Machine-learning estimates, not calculations

## Im-3m W(110) on Pnma GdAlO3(110)
ML-estimated r2SCAN+rVV10 results
remark: this method failed a lab check: work of separation
work of separation: 1.9 J/m²

## film of Pb(110) on ScAlN$_2$(100) [wurtzite (11-20)]
ML-estimated r2SCAN+rVV10 results
remark: this method failed a lab check: work of separation
work of separation: 0.9 J/m²

## film of TmAu(100) on Gd$_2$BiO$_2$(001)
ML-estimated r2SCAN+rVV10 results
work of separation: 2.7 J/m²

## film of NaInS$_2$(10-14) on AlP(100)
ML-estimated r2SCAN+rVV10 results
work of separation: 1.1 J/m²

## film of NdGa$_2$(10-11) on Fe(110)
ML-estimated r2SCAN+rVV10 results
work of separation: 3.2 J/m²

## film of tetragonal MoO$_2$(100) on Ge(100)
ML-estimated r2SCAN+rVV10 results
remark: this method failed a lab check: work of separation
work of separation: 1.2 J/m²

## film of W$_5$Si$_3$(101) on YScO$_3$(110)
ML-estimated r2SCAN+rVV10 results
remark: this method failed a lab check: work of separation
work of separation: 2 J/m²

## film of TiSe$_2$(0001) on SrHg(111)
ML-estimated r2SCAN+rVV10 results
work of separation: 1.4 J/m²

## Pt(001)/TaN-terminated tungsten carbide-structured TaN(10−11) interface
ML-estimated r2SCAN+rVV10 results
remark: this method has passed no lab check, and failed one on pairs that react
work of separation: 4.1 J/m²

## Zr(0001)/polar orthorhombic hafnia-structured ZrO$_2$(100) interface
ML-estimated r2SCAN+rVV10 results
remark: this method failed a lab check: a work of adhesion's change between two substrates
work of separation: 2.7 J/m²

## film of Nb$_3$Ge(100) on VRh$_3$(110)
ML-estimated r2SCAN+rVV10 results
work of separation: 5.4 J/m²

## film of V$_3$B$_4$(001) on TaB$_2$(10-11)
ML-estimated r2SCAN+rVV10 results
work of separation: 4.4 J/m²

## film of Mo$_3$Si(100) on Th(110)
ML-estimated r2SCAN+rVV10 results
work of separation: 3.4 J/m²

## film of FePt(101) on WB$_2$(0001)
ML-estimated r2SCAN+rVV10 results
work of separation: 4.9 J/m²

## Pt(001)/TiC(110) interface
ML-estimated r2SCAN+rVV10 results
remark: this method has passed no lab check, and failed one on pairs that react
work of separation: 4.9 J/m²

## film of Nb$_6$C$_5$(110) on MnSb(10-10)
ML-estimated r2SCAN+rVV10 results
work of separation: 2.3 J/m²

## film of CrB$_4$(101) on BaCu$_2$O$_2$(001)
ML-estimated r2SCAN+rVV10 results
remark: this method failed a lab check: work of separation
work of separation: 1.4 J/m²

## P6/mmm MgB2(0001) on P63/mmc MoTe2(0001)
ML-estimated r2SCAN+rVV10 results
remark: this method failed a lab check: work of separation
work of separation: 0.6 J/m²

## I4/mcm Co2B(110) on R-3m LiPb(10-11)
ML-estimated r2SCAN+rVV10 results
work of separation: 2.8 J/m²

## film of V$_3$Sb(110) on NaInSe$_2$(10-14)
ML-estimated r2SCAN+rVV10 results
remark: this method failed a lab check: work of separation
work of separation: 2.7 J/m²

## film of Ta$_3$B$_2$(111) on Cu$_3$Ge(001)
ML-estimated r2SCAN+rVV10 results
work of separation: 4 J/m²

## film of Nb$_3$Ge(111) on Ta(111)
ML-estimated r2SCAN+rVV10 results
work of separation: 4.4 J/m²

## Pnma NiGe(001) on I4/mcm Fe2B(001)
ML-estimated r2SCAN+rVV10 results
work of separation: 3.6 J/m²

## Pb(111)/Ta-terminated Ta$_2$B(001) interface
ML-estimated r2SCAN+rVV10 results
remark: this method has passed no lab check, and failed one on pairs that react
work of separation: 2.4 J/m²